Wherever a method is named below, the value is a machine-learned estimate of what it would give, not a calculation or measurement. Some random noise has been added.

System: an interface between Zr5Te4 and Si(110) containing one vanadium atom in an interstitial position (remark: an idealized interface); functional: estimated r2SCAN; segregation energy per atom (most stable interface position minus a position inside the semiconductor): -3.1 eV.
For one Ta atom in an interstitial position at the plane of contact between ZrGe2 (C49) and Ge(111) (remark: an idealized interface), estimated r2SCAN gives the interfacial segregation energy as about -3.1 eV.
According to estimated r2SCAN, the segregation energy (energy change on moving the dopant from inside the semiconductor to its most stable interface site) for one C atom in place of a host Si atom at the buried interface of YGa6-covered Si(001) (remark: an idealized interface) equals about -0.49 eV.
Within the estimated r2SCAN approximation, the interfacial dopant segregation energy for interstitial vanadium at the interface of amorphous HfSiO4 on Si(001) (remark: an idealized interface; a learned potential made the glass) takes the value 0.55 eV.
As for the P_Si substitutional defect located at the SiGe(110)/V3Ge boundary (remark: an idealized interface), the segregation energy with estimated r2SCAN comes out at -1.2 eV.
Estimated r2SCAN segregation energy (negative when the best interface site is more stable than a site inside the semiconductor) for the Sb-on-Si substitution at the interface that SiGe(001) forms with RuO2 (rutile type) (remark: an idealized interface): about -0.6 eV.
The estimated r2SCAN data give the interface segregation energy (lowest-energy interface site minus semiconductor bulk site) for the S interstitial at the junction of Zr5Si3 (Mn5Si3 type) and Si(111) (remark: an idealized interface) as about -5.30 eV.
Within the estimated r2SCAN approximation, the segregation energy (final minus initial energy as the dopant leaves the semiconductor interior for the best interface site) for an interstitial Ru atom at the interface of V2B3 on Si(001) (remark: an idealized interface) takes the value about -2.9 eV.
In estimated r2SCAN, the bulk-to-interface transfer energy (dopant energy at the best interface site minus that in the semiconductor) associated with a single Sc interstitial at the boundary between Si(110) and a film of Mo (remark: an idealized interface) is -2.6 eV.
In this work, the dopant segregation energy (positive if the dopant prefers the semiconductor interior to every interface site) for interstitial Sc at the interface between Nb5Si3 and Ge(111) (remark: an idealized interface) at the estimated r2SCAN level is -1.9 eV.
For the F interstitial at the plane of contact between NbGe2 and Si(111) (remark: an idealized interface), we find the estimated r2SCAN segregation energy (best interface site versus semiconductor bulk, negative values favour pile-up) to be -1.7 eV.
The estimated r2SCAN value of the segregation energy for substitutional B at the buried interface of amorphous SiO2-covered Si(001) (remark: an idealized interface; a learned potential made the glass) is -0.5 eV.
Density functional theory with estimated r2SCAN puts the segregation energy (negative when the best interface site is more stable than a site inside the semiconductor) for the Sb_Si substitutional defect at the interface that Si(111) forms with Gd5Si3 (remark: an idealized interface) at -1.5 eV.
Going by estimated r2SCAN, the segregation energy (energy change on moving the dopant from inside the semiconductor to its most stable interface site) for interstitial N placed at the ScPd2Ga (relaxed from COD 1523491)-on-Si(001) interface (remark: an idealized interface) should be -1.38 eV.
Note on C on the Si sublattice at the interface that Si(001) forms with amorphous TaYO4 (remark: an idealized interface; a learned potential made the glass): interface segregation energy (referenced to the dopant inside the semiconductor, negative if the best interface site attracts it) with estimated r2SCAN is about -1.4 eV.
At the estimated r2SCAN level, the minimum segregation energy (interface minus semiconductor interior, at the most favourable site) for a single Co interstitial at the boundary between Si(111) and a film of Mo3Ge (A15) (remark: an idealized interface) is -2.0 eV.
When interstitial Sc at the interface of Si(001) with an overlayer of Sn (remark: an idealized interface) is treated with estimated r2SCAN, the segregation energy (minimum dopant energy over interface sites minus its energy within the semiconductor) is about -2.5 eV.
